A fitted model's guesses for real and hypothetical materials

Calculations on rhombohedral BaTiO3(11-20) with a cubic HoTl(111) overlayer with ML-r²SCAN+rVV10 with HSE06 band edges (remark: this method failed a lab check; 4f levels left out) yield a barrier height ΦBp of 3.40 eV.
With ML-r²SCAN+rVV10 with HSE06 band edges, we obtain for Fm-3m Au(111) on Fm-3m Rb2Te(111) (remark: this method failed a lab check) a barrier height ΦBp of 1.43 eV.
With ML-r²SCAN+rVV10 with HSE06 band edges, we obtain for P6/mmm LaZn5(0001) on R3m InSe(0001) (remark: this method failed a lab check) a barrier height ΦBp of 0.91 eV.
Calculations on orthorhombic Ag3PS4(100) with an orthorhombic YGe(001) overlayer, fit 2 with ML-r²SCAN+rVV10 with HSE06 band edges (remark: this method failed a lab check) yield a barrier height ΦBp of 1.50 eV.
Calculations on trigonal TiS2(0001) with a hexagonal V2AlC(0001) overlayer with ML-r²SCAN+rVV10 with HSE06 band edges (remark: this method failed a lab check) yield a barrier height ΦBp of 0.38 eV.
With ML-r²SCAN+rVV10 with HSE06 band edges, we obtain for InSe(0001) [P-6m2] with a 3C-Ag(111) overlayer (remark: this method failed a lab check) a barrier height ΦBp of 1.36 eV.
With ML-r²SCAN+rVV10 with HSE06 band edges, we obtain for P-3m1 NiTe2(0001) on P4/nmm Bi2OS2(001) (remark: this method failed a lab check) a barrier height ΦBp of 0.88 eV.
With ML-r²SCAN+rVV10 with HSE06 band edges, we obtain for rhombohedral RbLuSe2(10-14) with a rhombohedral PdCoO2(01-12) overlayer (remark: this method failed a lab check) a barrier height ΦBp of 0.94 eV.
Calculations on P213 CoSi(100) on Immm RbO(011) with ML-r²SCAN+rVV10 with HSE06 band edges (remark: this method failed a lab check) yield a barrier height ΦBp of 0.85 eV.
With ML-r²SCAN+rVV10 with HSE06 band edges, we obtain for chalcopyrite-type CuPN2(110) with a fcc Cu(111) overlayer (remark: this method failed a lab check) a barrier height ΦBp of 1.29 eV.
With ML-r²SCAN+rVV10 with HSE06 band edges, we obtain for cubic RuSe2(100) with a hexagonal AuSn(10-10) overlayer (remark: this method failed a lab check) a barrier height ΦBp of 1.15 eV.
Calculations on Pm-3m BaNbO3(111) on F-43m GaP(100), fit 3 with ML-r²SCAN+rVV10 with HSE06 band edges (remark: this method failed a lab check) yield a barrier height ΦBp of 1.07 eV.
With ML-r²SCAN+rVV10 with HSE06 band edges, we obtain for cubic BaO(100) with a cubic ScAs(100) overlayer (remark: this method failed a lab check) a barrier height ΦBp of 2.61 eV.
With ML-r²SCAN+rVV10 with HSE06 band edges, we obtain for Ca3TaN3(001) [Cmcm] with a face-centered cubic Au(111) overlayer (remark: this method failed a lab check) a barrier height ΦBp of 0.52 eV.
With ML-r²SCAN+rVV10 with HSE06 band edges, we obtain for orthorhombic Bi2GeO5(110) with a tetragonal MnIr(101) overlayer (remark: this method failed a lab check) a barrier height ΦBp of 2.59 eV.
With ML-r²SCAN+rVV10 with HSE06 band edges, we obtain for P-3m1 Sc2C(0001) on Fm-3m KBr(100) (remark: this method failed a lab check) a barrier height ΦBp of 5.17 eV.
With ML-r²SCAN+rVV10 with HSE06 band edges, we obtain for hexagonal perovskite Ba5Nb4O15(0001) with a hexagonal Cd(0001) overlayer (remark: this method failed a lab check) a barrier height ΦBp of 3.57 eV.
Calculations on P42/mnm RuO2(100) on P-4m2 AlGaAs2(100) [zincblende (110)] with ML-r²SCAN+rVV10 with HSE06 band edges (remark: this method failed a lab check) yield a barrier height ΦBp of 0.50 eV.
With ML-r²SCAN+rVV10 with HSE06 band edges, we obtain for Pnma Ni2Ge(101) on Pnma SnS(100) (remark: this method failed a lab check) a barrier height ΦBp of 0.71 eV.
With ML-r²SCAN+rVV10 with HSE06 band edges, we obtain for InSe(0001) [P-6m2] with a cubic Cu3Au(111) overlayer (remark: this method failed a lab check) a barrier height ΦBp of 1.26 eV.
With ML-r²SCAN+rVV10 with HSE06 band edges, we obtain for cubic BP(110) with a tetragonal NbPd3(101) overlayer, fit 3 (remark: this method failed a lab check) a barrier height ΦBp of 0.73 eV.
With ML-r²SCAN+rVV10 with HSE06 band edges, we obtain for orthorhombic Sr3As4(010) with a hexagonal Sc5Ge3(0001) overlayer (remark: this method failed a lab check) a barrier height ΦBp of 0.80 eV.
With ML-r²SCAN+rVV10 with HSE06 band edges, we obtain for rhombohedral RbErS2(10-14) with a hexagonal Ta2AlC(0001) overlayer, fit 2 (remark: this method failed a lab check; 4f levels left out) a barrier height ΦBp of 2.88 eV.
With ML-r²SCAN+rVV10 with HSE06 band edges, we obtain for monoclinic TiS3(001) with a tetragonal Hf2Si(001) overlayer (remark: this method failed a lab check) a barrier height ΦBp of 1.13 eV.